Neural-network predictions for real and hypothetical materials (not simulated directly):

Task: estimate the ML-DFT-r2SCAN result for TiPt on amorphous HfO2 (remark: a learned potential made the glass).
Answer: work of separation with slabs frozen at the interface geometry 3.36 J/m2

Task: estimate the ML-DFT-r2SCAN result for a Fe3Mo/a-ZrO2 gate stack, with 4.5 O/nm² at the interface (remark: a learned potential made the glass).
Answer: work of separation with slabs frozen at the interface geometry 2.88 J/m2

Q: What does ML-DFT-r2SCAN give for a Ru3Ti/a-ZrO2 gate stack, with 7 O/nm² at the interface (remark: a learned potential made the glass)?
A: The work of separation with slabs frozen at the interface geometry is 3.38 J/m2.

Task: estimate the ML-DFT-r2SCAN result for crystalline Pt3Fe on amorphous HfO2 with 4.5 O/nm² between them (remark: a learned potential made the glass).
Answer: work of separation with slabs frozen at the interface geometry 2.21 J/m2

Q: What does ML-DFT-r2SCAN give for a crystalline AuZn/a-HfO2 gate stack, with 4.5 O/nm² at the interface (remark: a learned potential made the glass)?
A: The work of separation with slabs frozen at the interface geometry is 3.25 J/m2.

Q: What does ML-DFT-r2SCAN give for crystalline Mo3Be on amorphous HfO2 (remark: a learned potential made the glass)?
A: The work of separation with slabs frozen at the interface geometry is 2.54 J/m2.

Q: What does ML-DFT-r2SCAN give for a Tc3Cu/a-HfSiO4 gate stack (remark: a learned potential made the glass)?
A: The work of separation with slabs frozen at the interface geometry is 1.20 J/m2.

Task: estimate the ML-DFT-r2SCAN result for a crystalline Pd3Ir/a-HfO2 gate stack (remark: a learned potential made the glass).
Answer: work of separation with slabs frozen at the interface geometry 1.27 J/m2

Task: estimate the ML-DFT-r2SCAN result for a crystalline Ti3HfN4/a-SiO2 gate stack (remark: a learned potential made the glass).
Answer: work of separation with slabs frozen at the interface geometry 0.95 J/m2

Q: What does ML-DFT-r2SCAN give for a BaRu/a-HfSiO4 gate stack (remark: a learned potential made the glass)?
A: The work of separation with slabs frozen at the interface geometry is 1.97 J/m2.

Q: What does ML-DFT-r2SCAN give for a crystalline ZrPd/a-Al2O3 gate stack, with 7 O/nm² at the interface (remark: a learned potential made the glass)?
A: The work of separation with slabs frozen at the interface geometry is 3.36 J/m2.

Q: What does ML-DFT-r2SCAN give for CdHf on amorphous ZrO2 (remark: a learned potential made the glass)?
A: The work of separation with slabs frozen at the interface geometry is 2.24 J/m2.